Approximate values from a learned model for possibly hypothetical materials (not first-principles results)

compound  symmetry  theory  Im ε_inter at ħω = 1.25 eV
hexagonal Au5Fe6Mg6Pt2  P-62m  ML-r²SCAN  33.5
monoclinic S2Se5Sn5  C2/m  ML-r²SCAN+rVV10  7.6
La5Sn2Te2  Cmce  ML-r²SCAN  15.6
monoclinic SSb5Sc6  C2/m  ML-r²SCAN+rVV10  13.4
orthorhombic AgRh5Sc6  Immm  ML-r²SCAN  19.8
PdTiSe4  P2/m  ML-r²SCAN+rVV10  19.0
cubic As3Cu5Pd3Sc  F-43m  ML-r²SCAN  19.3
monoclinic AsP2Si3Y6  C2/m  ML-r²SCAN  13.0
orthorhombic La3NRh2  Cmmm  ML-r²SCAN  23.8
cubic Ni7Ti  Fm-3m  ML-r²SCAN  48.2
tetragonal Hf3Mg2N7Sc3  I4/mmm  ML-r²SCAN+rVV10  4.48
tetragonal AuPd7Te2  I4/mmm  ML-r²SCAN  26.7
Sc4CSe2Te  P2/m  ML-r²SCAN  7.6
orthorhombic C2GeHf4  Cmcm  ML-r²SCAN  19.1
hexagonal AgC3Cu4  P63/mmc  ML-r²SCAN  16.1
trigonal MgTe16Ti8  P-3m1  ML-r²SCAN+rVV10  17.9